Rough figures, taken from calculations and perturbed at random

According to approximate HSE06, the nearest-neighbour configuration of the V_O defect and a single Nb atom replacing Zr in monoclinic ZrO2 has a neutral complex dissociation energy of 0.56 eV. According to approximate HSE06, the 1NN complex of a single S atom replacing O with a single Y atom replacing Hf in baddeleyite-type HfO2 (remark: a level of S_O–Y_Hf may be missing) has an energy gain upon S_O(+4) + Y_Hf(-1) → S_O–Y_Hf(+3) of 1.2 eV. According to approximate HSE06, the Hf_Si-Sn_Si complex in α-quartz SiO2 [P3221] has a binding energy (positive if they attract) (Fermi level at mid-gap) of -0.47 eV. At the approximate HSE06 level, a vacancy left by a missing N atom directly beside In occupying one Ga site in wurtzite GaN [P63mc] shows a binding energy in the neutral charge state of 0.84 eV.